ZnC2O2N2 (space group I213) by ML-r²SCAN → ε∞ 2.6
tetragonal NdAlO₃ (space group I4/mcm) by ML-DFT-LDA → ε∞ 4.5
tetragonal MnSnVF₆ (space group P4mm) by ML-r²SCAN+U+rVV10 and HSE06 → ε∞ 2.7
tetragonal ordered Cs₂Zn₀.₅Cd₆.₅Te₀.₅S₇.₅ (space group I4/mmm) by ML-HSE → ε∞ 5.0